formula	space group	functional	550 nm reflectance [%]
SmMgCa	P-62m	ML-DFT-r2SCAN	59.2
Er5MgZn3Ge3Os	P-31m, no. 162	ML-DFT-r2SCAN	47.6
PtCuGa	P-62m, no. 189	ML-DFT-r2SCAN	58.3
Ba4Cu3Al	Pmm2, no. 25	ML-DFT-r2SCAN	52.1